Estimated by a model fitted to DFT

At the surrogate HSE06 level, a complex of a Ge_Si substitution and an iron atom at an interstitial site in 4H-SiC shows a binding energy of the complex formed via Ge_Si(0) + Fe_i(+1) → Ge_Si–Fe_i(+1) of -0.06 eV.